Surrogate-model predictions

We ran surrogate HSE06 on the nearest-neighbour pair of I at a site normally held by N and Sn occupying one Ga site in hexagonal GaN and found that its complex binding energy with E_F at the conduction band's bottom is 0.06 eV. When a lithium atom occupying a silicon site paired with a Zn_Ge substitution in SiGe, ordered as zinc blende (the real alloy is random) is calculated with surrogate HSE06, the association energy for Li_Si(0) + Zn_Ge(-2) + h⁺ → Li_Si–Zn_Ge(-1) is 0.95 eV. When the Cu_Ti-Hf_Sr pair in tetragonal SrTiO3 is calculated with ML-predicted HSE06 (remark: shallow levels aren't counted), the 0/-1 thermodynamic level below the CBM is 1.63 eV. When a single Mn interstitial in the first coordination shell of Mg at a site normally held by Al in wurtzite AlN is calculated with ML-predicted HSE06, the binding energy of the pair in charge state +3 is 1.78 eV. We ran ML-predicted HSE06 on a complex of Ag substituting for Ga and Te replacing an As atom in zinc-blende GaAs (remark: shallow levels aren't counted) and found that its transition level above valence band (0/-1) is 0.3 eV. When the Cu_i-Li_i pair in baddeleyite-type HfO2 is calculated with ML-predicted HSE06 (remark: shallow levels aren't counted), the thermodynamic 0/-2 level above the valence band is 5.6 eV. When I migration by the vacancy mechanism in ZnSe (F-43m) (zinc-blende, on Se's site, paired with a vacancy of Se, charge -1) is calculated with ML-predicted HSE06, the diffusion barrier is 2.72 eV. When Ge occupying one Zr site and a single Si atom replacing Zr on neighbouring sites in monoclinic ZrO2 is calculated with ML-HSE06 (remark: shallow levels aren't counted), the transition level above valence band (-3/-4) is 5.2 eV. We ran surrogate HSE06 on the Zn_Ga-O_i pair in β-Ga2O3 and found that its binding energy with the Fermi level at the conduction band's bottom is -0.63 eV. When interstitial Cu next to interstitial H in corundum (Al2O3) is calculated with estimated HSE06, the pair binding energy at total charge +4 is -0.96 eV. When a complex of substitutional S on the Si site and Mg on the Si sublattice at nearest-neighbour separation in diamond cubic Si is calculated with ML-HSE06, the binding energy (positive if they attract) (Mg_Si(-1) + S_Si(+1) → Mg_Si–S_Si(0)) is 2.73 eV. When the Cr interstitial in charge state +3 in rhombohedral LaAlO3 is calculated with ML-predicted r2SCAN, the migration barrier is 2.22 eV. We ran estimated HSE06 on As on Si's site next to I on Si's site in 4H-SiC and found that its binding energy of the complex formed via As_Si(+1) + I_Si(0) → As_Si–I_Si(+1) is 0.14 eV. We ran surrogate HSE06 on Mo on Si's site next to Ta on Si's site in Si2N2O (Cmc21) and found that its binding energy (positive if they attract) (Mo_Si(-2) + Ta_Si(-1) → Mo_Si–Ta_Si(-3)) is -0.01 eV. We ran ML-estimated HSE06 on Be occupying one La site next to the Fe_La substitutional defect in hexagonal La2O3 and found that its binding energy when E_F lies at the conduction band's bottom is -0.3 eV. We ran estimated HSE06 on a C interstitial paired with a K interstitial in HfZrO4 (Pc) (an ordered alloy) (remark: shallow levels aren't counted) and found that its thermodynamic charge transition level (+1/-1) from the valence band is 3.47 eV.